Estimated by a model fitted to DFT

Mo3Ge (100) [Pm-3n] on CuCrO2 (1-102) [R-3m] | surrogate r2SCAN+rVV10 (remark: this method failed a lab check: work of separation) | W_sep 1.9 J/m^2